Machine-learning estimates for materials that may not exist (not calculations):

Calculations on CaLa2Y4RuAu24 [P4/mmm] with ML-r2SCAN yield a shear modulus G of 25.3 GPa.